Neural-network predictions for known or invented materials

ML-r²SCAN run on OsMo9Ti8 (space group Amm2, no. 38), (102) surface finished: vacuum work function = 4.0 eV